Estimates, from a fitted model

Columns: ML-estimated microhardness [gigapascals]; ML-estimated characteristic Debye temperature [K]; ML-estimated enthalpy of formation [eV/atom]; ML-estimated thermal conductivity [W/m·K]; ML-estimated volume per atom V₀ [Å³]
Si₄Pd₃ (Immm) = 8 355 -0.44 32.8 15.1
Ti0.8Co0.2C = 25 864 -0.72 23.2 9.8
Na0.28LaCu0.12Te2 = 2.0 190 -1.53 0.71 32
Hf₃C₂ = 13 396 -0.99 33.3 14.7
Pd₄Te₃Pb = 2.6 181 -0.42 13.5 21
CrFeV = 6.4 507 -0.09 16.3 12.2
Tb₃Ga₅S₁₂ = 4.1 306 -1.47 1.79 22
Mg₂Sb₂Pt (P3̄m1) = 3.3 244 -0.60 20.0 22
SrZnSi = 3.8 337 -0.45 4.41 24
Ti0.49W0.51C = 29 686 -0.60 36.1 10.1
Mn₂O = 7.1 441 -1.16 9.9 11.6
Yb₀.₈₄₆Y₀.₀₉₄Fe₄Sb₁₂.₀₇ = 4.2 289 -0.20 1.48 22
Co13.32Sn9.68B6 (Fm-3m) = 7.8 386 -0.17 17.7 13.0
TaNbV = 4.5 274 -0.06 16.4 16.8
Pd₃Rh = 0.8 317 0.04 70 14.5
La₂In₂SiO₈ = 7.4 401 -2.97 2.01 13.8
Al2SiCr5 = 8 564 -0.25 6.5 12.8
Hf₈Ga₅Ni (P4̄2m) = 8.0 294 -0.55 12.6 18.7
Co₁₇Sn₄ = 3.3 352 -0.02 27.2 12.5
Ru(SeO4)2 = 4.5 278 -0.75 4.37 14.0
SrGaCuSe₃ = 2.3 232 -1.17 0.96 24
Ta₂.₈₈Y₀.₁₂B₄ = 31 612 -0.76 52 10.4
DyZn₃H₆NO₉ = 2.3 364 -1.47 1.23 10.1
SnGeO₄ = 14 614 -1.96 36.9 10.6